Machine-learning estimates, not calculations

hexagonal YCuO<sub>2</sub> (11-22) on top of cubic ScNiBi (100)
functional: ML-estimated r2SCAN+rVV10
work of separation per unit area: 1.53 J/m²

cubic RbF (100) on top of cubic Rb<sub>3</sub>AuO (110)
functional: ML-estimated r2SCAN+rVV10
work of separation per unit area: 0.19 J/m²

TiO<sub>2</sub> (100) (P4<sub>2</sub>/mnm) on top of cubic CdTe (100)
functional: ML-estimated r2SCAN+rVV10
work of separation per unit area: 0.36 J/m²

tetragonal MoSi<sub>2</sub> (110) on top of C15 HfMo<sub>2</sub> (111)
functional: ML-estimated r2SCAN+rVV10
work of separation per unit area: 4.86 J/m²

orthorhombic LaRh (010) on top of hexagonal ZrNi<sub>3</sub> (10-10)
functional: ML-estimated r2SCAN+rVV10
work of separation per unit area: 2.74 J/m²

Tl (0001) on top of CeO<sub>2</sub> (110)
functional: ML-estimated r2SCAN+rVV10
remark: this method failed a lab check: a work of adhesion's change between two substrates
interface separation energy: 0.87 J/m²

hexagonal InGaO<sub>3</sub> (0001) on top of tetragonal CsAgO (101)
functional: ML-estimated r2SCAN+rVV10
work of separation per unit area: 1.26 J/m²

antifluorite Ir<sub>2</sub>P (111) on top of cubic ZnSe (110)
functional: ML-estimated r2SCAN+rVV10
remark: this method failed a lab check: work of separation
work of separation per unit area: 1.28 J/m²

hexagonal BaAg<sub>5</sub> (10-10) on top of B2 TiRe (100)
functional: ML-estimated r2SCAN+rVV10
work of separation per unit area: 2.84 J/m²

cubic AuZn (110) on top of orthorhombic Ru<sub>2</sub>Si (010)
functional: ML-estimated r2SCAN+rVV10
work of separation per unit area: 3.11 J/m²

orthorhombic BaH<sub>2</sub> (100) on top of perovskite CaSnO<sub>3</sub> (010)
functional: ML-estimated r2SCAN+rVV10
work of separation per unit area: 2.15 J/m²

trigonal Ag<sub>2</sub>BaS<sub>2</sub> (10-11) on top of tetragonal MgSiAs<sub>2</sub> (001)
functional: ML-estimated r2SCAN+rVV10
work of separation per unit area: 0.43 J/m²